# A fitted model's guesses for known or invented materials

| Crystal | Space group | Case | Functional | Remark | Result |
|---|---|---|---|---|---|
| film of trigonal Se(10-10) on aragonite-type LaBO3(011) | - | - | ML-r2SCAN+rVV10 with HSE06 band edges | - | band offset VBM(Se) − VBM(LaBO3) 1.1 eV |
| YSb/Si(111) Schottky junction | - | - | ML-r2SCAN with HSE06 band edges | this method failed a lab check | Schottky barrier height for electrons 0.4 eV |
| barium holmium tin oxide Ba5Ho8Sn4O21 | I4/m, No. 87 | - | ML-r²SCAN | - | CBM effective mass 1.4 mₑ |
| ZrNi2Si2/CdZnTe2(001) Schottky junction | - | - | ML-r²SCAN | - | interfacial energy 1.0 J/m2 |
| amorphous Y0.64Al0.25Si0.11O1.55 | - | - | an ML model of a learned potential | - | mass density 4.4 g/cc |
| aluminum germanide Al6Ge5 | R-3c, No. 167 | Ir dopant on a Ge site | ML-HSE | further charges may be stable | ε(1+/0) − Ev 0.4 eV |
| zinc indium selenide ZnIn2Se4 | P-3, No. 147 | - | ML-r2SCAN+rVV10 | - | mean κ_lat at room temperature with no phonon–isotope scattering (r2SCAN phonon BTE) 3 W/mK |
| AlMgSbTe | R3m, No. 160 | temperature: 300 | ML-r2SCAN+rVV10 | - | mean κ_lat at room temperature with no phonon–isotope scattering (r2SCAN phonon BTE) 19 W/mK |
| bilayer Li2CrSe4 | - | - | ML-r2SCAN+rVV10 | this method failed a lab check | work of separation 0.30 J/m2 |
| CsAl(NH2)4 | P4/n | - | ML-r2SCAN+rVV10 | without LO-TO splitting | highest-frequency Γ mode without LO–TO splitting 3663 cm^-1 |
| Sn3PoS8 | R-3m | Po and S on each other's sites, charge: 0 | ML-r2SCAN+rVV10 | - | defect formation energy E_form of a closely spaced antisite pair 2.2 eV |
| copper rhenium hydride CuReH6 | C2/m, No. 12 | - | ML-r2SCAN+rVV10 | - | heat of formation 0.1 eV per atom |